Estimates for ideal, clean interfaces

crystal & method & remark & work of separation [J/m²] \\
\hline
SrZrO3 (100) (Pm-3m)/ScPtSb (100) (F-43m) interface & ML-estimated r2SCAN+rVV10 & - & 1.31 \\
P63/mmc Ru(10-10) on Pm-3n Mo3Ga(110) & ML-estimated r2SCAN+rVV10 & - & 5.46 \\
Fe3Al (100) (Fm-3m)/Sr3As4 (110) (Fdd2) interface & ML-estimated r2SCAN+rVV10 & this method failed a lab check: work of separation & 2.26 \\
Y2C3 (100) (I-43d)/Ta (110) (Im-3m) interface & ML-estimated r2SCAN+rVV10 & - & 3.22 \\
ErMg (111) (Pm-3m)/RbTmS2 (10-14) (R-3m) interface & ML-estimated r2SCAN+rVV10 & this method failed a lab check: work of separation & 1.43 \\
NbN (10-10) (P-6m2)/PbTiO3 (210) (P4mm) interface & ML-estimated r2SCAN+rVV10 & this method failed a lab check: work of separation & 1.12 \\
C2/c BiO2(100) on I-42m Cu2WS4(001) & ML-estimated r2SCAN+rVV10 & - & 0.26 \\
SnS (100) (Pnma)/CdS (110) (F-43m) interface & ML-estimated r2SCAN+rVV10 & - & 0.31 \\
I4/mcm CuAl2(101) on Pm-3m PrCd(100) & ML-estimated r2SCAN+rVV10 & - & 2.52 \\
P4/mbm V3B2(100) on P-6m2 WN(10-10) & ML-estimated r2SCAN+rVV10 & - & 4.27 \\
Al (111) (Fm-3m)/YZn (111) (Pm-3m) interface & ML-estimated r2SCAN+rVV10 & - & 2.28 \\
HgIn (01-12) (R-3m)/YbHg (100) (Pm-3m) interface & ML-estimated r2SCAN+rVV10 & - & 2.14 \\